Machine-learning estimates for known or invented materials (not simulated directly)

ML-GGA-PBEsol run on Ba7LaO8 in Fm-3m, cubic finished: phonon-limited resistivity at 300 K = 40.5 μΩ cm
ML-r²SCAN run on Zr in P6_3/mmc, hexagonal, dilute solid solution of selenium finished: heat of solution from its element = -1.16 eV